* TiₓSn₁₋ₓO₂ (x = 0.7)/gallium nitride insulator-semiconductor interface: ML-r2SCAN with hybrid band edges (remark: a learned potential made the glass; this method failed a lab check) electron tunneling barrier 0.45 eV
* Nb₂Ni₃S₈ in Pbam, sulfur interstitial (Sᵢ), in the growth that favours it most: ML-r2SCAN with HSE06 band edges (remark: further charges may be stable) formation energy with the Fermi level at midgap 1.15 eV
* amorphous Si₂₆.₃Mg₁₁.₃O₅₉.₃N₃.₁: ML-r2SCAN (remark: a learned potential made the glass) estimated E_gap (incl. tail states) 3.95 eV
* ErPSe₄ in P1̄, (11̄0)-oriented surface: ML-r2SCAN+rVV10 (remark: 4f levels left out) VBM depth below vacuum 6.02 eV
* Sr₃GaAs in P2₁/m: ML-HSE06 estimated Eg 0.00 eV
* SrCaNb4N8 in P-1: ML-r2SCAN valence-band hole effective mass 2.68 m0
* lanthanum indate/BaₓCa₁₋ₓHfO₃ (x = 0.5) interface grown on Ba₀.₅Ca₀.₅ZrO₃(001): an ML model of a dielectric-dependent hybrid+SOC (remark: this method failed a lab check) conduction band offset of Ba₀.₅Ca₀.₅HfO₃ with respect to LaInO₃ 0.58 eV
* bismuth(0001)/WC-terminated ditungsten carbide (110): ML-r2SCAN+rVV10 (remark: this method failed a lab check) separation work 1.62 J/m²
* Fr₂NaInF₆ in Fm3̄m, (100)-oriented surface, from the bulk band edges: ML-HSE06 VBM depth below vacuum 8.02 eV
* Ba₃AuSe₂ in Cmmm: ML-HSE06 estimated Eg 0.00 eV
* Ir2NiGa in P4/mmm: ML-r2SCAN G 111 GPa
* AlAs/Si0.375Ge0.625 on Ge(110): ML-HSE06+SOC (remark: this method failed a lab check) conduction band offset of Si₀.₃₇₅Ge₀.₆₂₅ with respect to AlAs -0.07 eV
* amorphous Te-Zr (21 at.% Zr, balance Te): ML-r2SCAN with HSE06's shift (remark: a learned potential made the glass; this method failed a lab check) estimated Tauc-plot optical bandgap 0.87 eV
* Sc₄N in P4/mmm: ML-revTPSS estimated Eg 0.00 eV
* La₂PtCo in Cmcm, neutral platinum-site vacancy (V_Pt), Pt-rich: ML-r2SCAN formation enthalpy 2.74 eV
* (Sn,Zr)Ox-inserted amorphous SiO₂/HfO₂ (inserted cations: 75% Sn, 25% Zr): ML-r2SCAN (remark: a learned potential made the glass; this method failed a lab check; the HfO2 is largely crystalline) threshold-voltage change (ΔVTH) -0.057 V
* MgSnAsP in Cc, (221)-oriented surface: ML-r2SCAN E_surf 0.76 J/m²
* Cu₃S₂ in P4̄2₁m, (001)-oriented surface: ML-RPBE DFT-RPBE OH adsorption energy 1.00 eV
* Li₇Mg₂Bi₇I₉ in P1̄: ML-r2SCAN B0 13.7 GPa
* Sb₂CdO₄ in I4₁/amd: ML-HSE06 ε_inf 4.19
* Zr₃Pd₄Bi₂Sb₂ in I4̄2m, (101)-oriented surface, from the bulk band edges: ML-r2SCAN VBM depth below vacuum 4.34 eV
* ε′-Mg₅₄Ag₁₇: ML-PBEsol room-temperature resistivity 13.2 μΩ·cm
* CaSnO3 in R-3, Ga on Ca's site: ML-HSE06 (remark: further charges may be stable) (0/-) thermodynamic transition level above the valence band edge 4.39 eV
* amorphous Si18Ga13Ge9Se60: ML-r2SCAN+D3 (remark: a learned potential made the glass) estimated gap without tail states 2.00 eV